# Output of a DFT surrogate for possibly hypothetical materials (not simulated directly)

When the (100) surface of Ba₂Ga₂O₅ (barium gallium oxide) (space group No. 61) is calculated with ML-r2SCAN+rVV10, the ionisation energy is 4.47 eV. When the (100) surface of Sn₄O₇ (tin oxide) (space group No. 84) is calculated with ML-r²SCAN, the ionisation energy is 5.97 eV. When the (110) surface of Zn₂GaGeSiP₅ (space group No. 20) is calculated with ML-r2SCAN+rVV10, the ionisation energy is 5.53 eV. When the (100) surface of ScO(NO₃) (space group No. 39) is calculated with ML-r²SCAN, the ionisation energy is 8.13 eV. When the (110) surface of K₂WS₃(TeS₃) (space group No. 198) is calculated with ML-r²SCAN, the ionisation energy is 5.30 eV. We ran ML-r2SCAN+rVV10 on the (121) surface of LaCo₂BiS₄O₂ (space group No. 62) and found that its ionisation energy is 5.14 eV. When the (102) surface of Cs3RbGa2Tc2N8 (space group P21) is calculated with ML-r2SCAN+rVV10, the ionisation energy is 2.99 eV. We ran ML-r2SCAN+rVV10 on the (010) surface of AlSBr (space group Pca21) and found that its ionisation energy is 7.42 eV. When the (100) surface of TlLaS₂ (thallium lanthanum sulfide) (space group No. 227) is calculated with ML-r2SCAN+rVV10, the ionisation energy is 4.62 eV. We ran ML-r²SCAN on the (101) surface of Ba₂LaGa₃Si₄O₁₆ (space group No. 88) and found that its ionisation energy is 5.70 eV. When the (11-1) surface of LaBiOS2 (space group C2/m) is calculated with ML-r²SCAN, the ionisation energy is 5.16 eV. We ran ML-r²SCAN on the (111) surface of MgPdSe₂ (magnesium palladium selenide) (space group No. 131) and found that its ionisation energy is 5.49 eV. We ran ML-r2SCAN+U on the (110) surface of HfV₁₁O₃₀ (hafnium vanadium oxide) (space group No. 6) and found that its ionisation energy is 8.18 eV. We ran ML-r2SCAN+rVV10 on the (001) surface of (HCl)(Cl2) (space group P-1) and found that its ionisation energy is 7.18 eV. We ran ML-r2SCAN+rVV10 on the (010) surface of Ga₂O₃ (gallium oxide) (space group No. 36) and found that its ionisation energy is 7.75 eV. When the (010) surface of PrNd₃V₃AsO₁₆ (space group No. 9) is calculated with ML-r²SCAN (remark: 4f levels left out), the ionisation energy is 6.91 eV. When the (11̄0) surface of KThPa₂O₃N₃ (space group No. 1) is calculated with ML-r2SCAN+rVV10, the ionisation energy is 3.64 eV. When the (601) surface of Y₂Zn₄HfO₄S₅ (space group No. 21) is calculated with ML-r²SCAN, the ionisation energy is 5.73 eV. We ran ML-r²SCAN on the (301) surface of RbNbV₂O₈ (rubidium niobium vanadium oxide) (space group No. 62) and found that its ionisation energy is 7.44 eV. We ran ML-r²SCAN on the (10-11) surface of RbNaSO4 (space group P31c) and found that its ionisation energy is 5.33 eV. When the (001) surface of Cu₂HfO₃ (copper hafnium oxide) (space group No. 5) is calculated with ML-r²SCAN, the ionisation energy is 5.14 eV. When the (101) surface of Sr(OH)₂ (space group No. 19) is calculated with ML-r2SCAN+rVV10, the ionisation energy is 5.24 eV. When the (110) surface of Sc2ZrO5 (space group Cmc21) is calculated with ML-r²SCAN, the ionisation energy is 6.39 eV. We ran ML-r2SCAN+rVV10 on the (012) surface of MgCd₃O₄ (magnesium cadmium oxide) (space group No. 47) and found that its ionisation energy is 5.03 eV.